Estimates, from a fitted model

# ML-estimated melting point [kelvins]; ML-estimated volume per atom V₀ [Å³ per atom]
As₇Pd₂ | 949 19.62
Ga₃Co₅ | 1310 11.96
VN3 | 987 10.68
Y₃PS₃ | 2117 23.4
Bi₀.₆₁Si₀.₃₉ | 653 29.4
ZnSiCl6 | 360 26.8
NdB13 | 2354 8.22
Ti2.944Al0.996Si0.042P0.018 | 1784 16.74
La₂Pd | 1081 29.2
SrSO₃ | 1249 14.30
Ce₂Tl | 1332 31.2
TlH₃ | 368 14.58
K2TiBr6 (Fm-3m) | 830 31.1
Os₀.₀₄W₀.₉₆C | 3215 10.42
Pr26Cr8In9 | 1137 29.0
SiNiAu | 1156 13.66
P₂Au | 1115 18.55
Cd₅Rh₂ | 1107 18.72
Cu₃NiS₄ | 1063 17.01
Eu₂Tl₃Au₅ | 1094 23.1
Ga₂CoSiO₆ | 1656 10.65
AuSeF7 | 302 15.58
NaZnN | 1212 12.94
Dy26Ga9Ru8 | 1256 23.9
Fe₇Ni₉ | 1582 11.51
Ir2(SO4)3 | 1012 12.59
PrEuCdO₄ | 1972 14.90
BiAuI₆ | 566 40.3
Gd6Fe2Zn | 1070 25.5
Lu57Mn13 | 1475 25.8
STl₃ | 724 28.1
Zr₂Sb₃Si₅ | 1471 20.2